Estimates, from a fitted model

For each compound: ML-estimated band gap [eV]; ML-estimated modulus of compression [GPa]; ML-estimated static relative permittivity; ML-estimated shear modulus [gigapascals]
SrErAgS3 = 2.70 61 13.6 32.0
I-4 Al0.4Ga1.6HgSe4 = 2.07 42 12.3 21.4
As0.36P0.64 = 0.25 30 14.6 23.5
Zn0.55S0.4Ga0.6P0.45 = 2.13 71 11.4 39.5
Cu2.4Ag0.6AsS4 = 1.41 74 11.8 26.6
Cs2ZnPd3Ga2Se8 = 1.47 26 9.6 13.0
Cs2LiYHI7 = 3.84 13 7.3 6.5
GdBi2I2O11 = 3.03 79 19.9 39.8
Rb6RuAs3O = 0.71 19 10.8 8.4
Zn0.66Be0.044SnCd0.396Cu1.85S4.1 = 1.44 70 10.8 27.6
K2Cu3Ge4O12 = 2.76 56 7.5 29.4
Rh2O2.4N0.6 = 0.98 240 14.9 83
NbTlAg2S4 = 2.13 22 9.8 9.5
K0.9Rb2.1AsO4 = 4.97 34 7.5 13.9
V2SiC6H18O2F4 = 3.72 16 3.84 8.9
RbYbCuSe3 = 1.06 40 12.1 16.3
calcium selenite = 4.94 61 9.1 33.8
I-42m NaMg2AlO4 = 5.84 100 7.4 57
Mg6PdS8 = 2.28 68 11.6 36.7
In4Cu2Te2.8S4.2 = 1.24 48 12.5 20.4
Mg0.3Zn0.7Ti2P2O10 = 3.35 110 11.3 58
Zn0.4Co0.6Se = 1.17 52 13.3 24.8
Hf4PbCu3O12 = 2.07 180 50.0 88
Cs2ZnSn2.85Ge0.15Se8 = 2.04 18 9.4 10.3
RbIn3S5 = 2.48 32 12.6 16.9
CaBiS2F = 1.08 57 51 28.0
Rb2PdO2 = 1.93 61 9.9 28.3
HoSm0.6Bi1.4IO4 = 2.23 75 24.1 35.4
Ag2Hg4In2PdS9 = 1.50 50 18.0 16.2
Ba6Nb4Cu3Cl6O16 = 2.36 64 11.9 30.4
K0.7Cs0.3Cl = 8.24 17 5.2 8.6
dicesium selenide = 3.26 14 7.3 5.8